Estimated by a model fitted to DFT

β-Ga2O3 (space group C2/m), complex of an In atom occupying a Ga site and substitutional Li on the Ga sublattice by ML-HSE06 → energy released by the reaction In_Ga(0) + Li_Ga(+1) → In_Ga–Li_Ga(+1) 0.09 eV
β-Si3N4, nearest-neighbour pair of Sn substituting for Si and P on the Si sublattice by ML-predicted HSE06 → pair binding energy (P_Si(-3) + Sn_Si(-2) → P_Si–Sn_Si(-5)) -1.33 eV
crystalline InGaZnO4, with Ga and Zn ordered in rows, Ge-on-Ga substitution and the Cr_i defect side by side by ML-estimated HSE06 → binding energy of the neutral pair 0.1 eV
monoclinic HfO2 (space group P21/c), F replacing an O atom next to Nb on the Hf site by ML-predicted HSE06 → Fermi-level-dependent binding energy at the conduction band's bottom 0.27 eV